Approximate values from a learned model for known or invented materials (not calculations).

We ran ML-r2SCAN+rVV10 on amorphous (In2O3)0.664(Al2O3)0.106(SnO2)0.23 (remark: a learned potential made the glass) and found that its density is 6.51 g/cm^3. When amorphous (P2O5)0.527(ZrO2)0.412(SnO2)0.061 is calculated with ML-r2SCAN+rVV10 (remark: a learned potential made the glass), the density is 3.27 g/cm^3. We ran ML-r2SCAN+rVV10 on amorphous (HfO2)0.771(La2O3)0.117(PbO)0.112 (remark: a learned potential made the glass) and found that its density is 8.61 g/cm^3. We ran ML-r2SCAN+rVV10 on amorphous In7Ge8Te85 (at.%) (remark: a learned potential made the glass) and found that its density is 5.67 g/cm^3. We ran ML-r2SCAN+rVV10 on amorphous GeO2–SnO2 (54 mol% GeO2, 46 mol% SnO2) (remark: a learned potential made the glass) and found that its density is 5.18 g/cm^3. When amorphous Ni58La42 (at.%) is calculated with ML-DFT-r2SCAN (remark: a learned potential made the glass), the density is 7.38 g/cm^3. We ran ML-r2SCAN+rVV10 on amorphous (TiO2)0.489(GeO2)0.424(La2O3)0.087 (remark: a learned potential made the glass) and found that its density is 4.49 g/cm^3. When amorphous Sb52Ge23S16Te9 is calculated with ML-r2SCAN+rVV10 (remark: a learned potential made the glass), the density is 5.44 g/cm^3. When amorphous Cu45N55 (at.%) is calculated with ML-DFT-r2SCAN (remark: a learned potential made the glass), the density is 5.07 g/cm^3. We ran ML-r2SCAN+rVV10 on amorphous La0.95Si0.05O0.61N0.61 (remark: a learned potential made the glass) and found that its density is 6.02 g/cm^3. When amorphous Ti36La29Y27Zn8 oxide is calculated with ML-r2SCAN+rVV10 (remark: a learned potential made the glass), the density is 5.22 g/cm^3. We ran ML-r2SCAN+rVV10 on amorphous Al51B49 oxynitride with 39% N (remark: a learned potential made the glass) and found that its density is 2.64 g/cm^3.